Surrogate-model predictions

[surrogate r2SCAN+rVV10] P63/mmc Hf(0001) on Cmcm TaB(111): work of separation W_sep = 5 J m-2
[surrogate r2SCAN+rVV10] CoSi2(111) (Fm-3m) on top of Fe(110) (Im-3m): work of separation W_sep = 4.22 J m-2